# Learned estimates of DFT results

Si0.35Zr0.35Ti0.3O2 glass
functional: ML-r2SCAN+rVV10
remark: a learned potential made the glass
formation energy: -3.28 eV atom⁻¹

amorphous Hf88Zr12 oxynitride with 22% N
functional: ML-r2SCAN+rVV10
remark: a learned potential made the glass
formation energy: -3.25 eV atom⁻¹

Sn0.49Ga0.34Zn0.17O1.66 glass
functional: ML-r2SCAN+rVV10
remark: a learned potential made the glass
formation energy: -1.80 eV atom⁻¹

Fe0.59Si0.21P0.1W0.1 glass
functional: ML-DFT-r2SCAN
remark: a learned potential made the glass
formation energy: -0.06 eV atom⁻¹

S0.6Ge0.19Te0.15Si0.06 glass
functional: ML-r2SCAN+rVV10
remark: a learned potential made the glass
formation energy: -0.25 eV atom⁻¹

In0.82Y0.14Al0.04Ox glass
functional: ML-r2SCAN+rVV10
remark: a learned potential made the glass
formation energy: -2.12 eV atom⁻¹

Sc0.78Si0.16Ca0.06O1.55 glass
functional: ML-r2SCAN+rVV10
remark: a learned potential made the glass
formation energy: -3.62 eV atom⁻¹

Ti0.76Al0.12Zr0.12 glass
functional: ML-DFT-r2SCAN
remark: a learned potential made the glass
formation energy: 0.01 eV atom⁻¹